Surrogate-model predictions for possibly hypothetical materials (not calculations).

Compound  Symmetry  Theory  Distance to the next conduction band [eV]
actinium tungsten hydride (AcWH6)  R-3m, no. 166  ML-r²SCAN  1.1
ordered GaAg2BTeSe1.5S1.5  I-4, no. 82  ML-r²SCAN  0.7
LaSnGeBO6  P2_1, no. 4  ML-r²SCAN  0.3
lithium cadmium chloride (Li2Cd3Cl8)  C2/m, no. 12  ML-r2SCAN+rVV10  1.1
Fr6Hf3Ag2Br15O4F5  C2, no. 5  ML-r2SCAN+rVV10  0.9
Zr2As6Se2O23  Cc  ML-r²SCAN  0.1
BaTe4O13  P2_1, no. 4  ML-r²SCAN  1.0
B5H5CuN4  Pca21  ML-r2SCAN+rVV10  0.0
Na3YTi2Br2O12  C2, no. 5  ML-r²SCAN  0.1
lanthanum chromium telluride (La3CrTe6)  P2_1/m, no. 11  ML-r2SCAN+rVV10  0.1
Ca4HfSb2As2  P4_2/nmc, no. 137  ML-r2SCAN+rVV10  0.1
SnAs2Te4  R-3m, no. 166  ML-r2SCAN+rVV10  0.1